Machine-learning estimates, not calculations

ML-predicted r2SCAN+rVV10 run on PdCoO2(0001)/Ti3Ge(101) stack finished: work of separation W_sep = 5.48 J/m^2
ML-predicted r2SCAN+rVV10 run on CrSb(0001)/SbI3(01-12) stack (remark: this method failed a lab check: work of separation) finished: work of separation W_sep = 1.71 J/m^2
ML-predicted r2SCAN+rVV10 run on ZnSiO3(100)/WS2(0001) stack finished: work of separation W_sep = 0.41 J/m^2
ML-predicted r2SCAN+rVV10 run on Ti(0001) bonded to V-terminated cubic perovskite-structured SrVO3(001) (remark: this method has passed no lab check, and failed one on pairs that react) finished: work of separation W_sep = 3.99 J/m^2
ML-predicted r2SCAN+rVV10 run on Li(110)/AlNbO4(001) stack (remark: this method failed a lab check: work of separation) finished: work of separation W_sep = 1.14 J/m^2
ML-predicted r2SCAN+rVV10 run on YMg(111)/LuS(100) stack finished: work of separation W_sep = 1.28 J/m^2
ML-predicted r2SCAN+rVV10 run on I4/mmm Sr4P2O(001) on C2/c LiTa3O8(110) finished: work of separation W_sep = 0.8 J/m^2
ML-predicted r2SCAN+rVV10 run on Pm-3m PaIr3(110) on F-43m YNiSb(110) (remark: this method failed a lab check: work of separation) finished: work of separation W_sep = 3.55 J/m^2
ML-predicted r2SCAN+rVV10 run on Ni(001) bonded to rock salt-structured KBr(110) (remark: this method failed a lab check: a work of adhesion's change between two substrates) finished: work of separation W_sep = 0.56 J/m^2
ML-predicted r2SCAN+rVV10 run on I4/mmm NbGa3(001) on Pca21 CoAsS(010) (remark: this method failed a lab check: work of separation) finished: work of separation W_sep = 2.24 J/m^2
ML-predicted r2SCAN+rVV10 run on F-43m GaAs(111)B on P-3m1 Pr2O3(0001) finished: work of separation W_sep = 1.1 J/m^2
ML-predicted r2SCAN+rVV10 run on Pm-3m LiTl(111) on P6/mmm YSi2(10-10) finished: work of separation W_sep = 1.21 J/m^2